Machine-learning estimates for real and hypothetical materials.

Ir(001)/Sr-terminated SrHfO3(010) stack; ML-r2SCAN+rVV10 with HSE06 band edges; electron barrier: 2.62 eV
Na3BeGaSi2O8 in P21212, (011) surface; ML-DFT-r2SCAN; ionization potential: 5.72 eV
Ta2Cu3Al6 in P-62m, No. 189; ML-DFT-r2SCAN; bulk modulus: 142 GPa
HfH2 on InAs(110); ML-r2SCAN with HSE06 band edges (remark: this method failed a lab check); electron barrier: -0.54 eV
Hf2Te12Pd32Au in I422, No. 97; ML-DFT-r2SCAN; resistivity at 300 K: 77 μΩ cm
ordered KTa0.5Nb0.5O2 in P-3m1, No. 164, temperature: 300; ML-DFT-r2SCAN; mean lattice thermal conductivity with one isotope of each element at 300 K by the Boltzmann equation in r2SCAN: 29.1 W/(m K)
NaScSe2 in P63/mmc, No. 194, (0001) surface; ML-DFT-r2SCAN; surface energy: 0.56 J/m²
TiOs on 6H-SiC(0001); ML-DFT-r2SCAN; interface energy: 2.50 J/m²
Ta2Ti3Si9Ge6 in Imma, No. 74; ML-DFT-r2SCAN (remark: without LO-TO splitting); top optical phonon: 419 cm⁻¹
Sr3MoN4 in Pmn21, No. 31; ML-DFT-r2SCAN (remark: without LO-TO splitting); top optical phonon: 862 cm⁻¹
Ac2WO6 in P212121, No. 19, one tungsten and one actinium atom with their lattice sites swapped, charge: 0; ML-DFT-r2SCAN; energy to exchange two nearby atoms: 4.09 eV
Mg2Bi2As2Pd9W9 in P-1; ML-DFT-r2SCAN; bulk modulus: 118 GPa
P6/mmm YGa2(0001) on Fm-3m Mg2Ge(111); ML-r2SCAN+rVV10 (remark: this method failed a lab check); work of separation: 1.56 J/m²
Fr2KNiF6 in I4/mmm; ML-r2SCAN, quasi-harmonic to first order; mean linear thermal expansion at 300 K by r2SCAN: 26.9 10⁻⁶/K
K6V3Cu3Se4S8 in R3m, No. 160, (11-20) surface; ML-DFT-r2SCAN; ionization potential: 3.72 eV
BaY6Cu2Pt2 in P-1; ML-r2SCAN+rVV10; plasma frequency: 2.02 eV